These calculated values have been blurred a little, so none is exact

Calculations on substitutional N on the O site next to substitutional S on the O site in alpha-quartz SiO2 with approximate HSE06 hybrid DFT yield a transition level above valence band (+1/0) of 3.18 eV.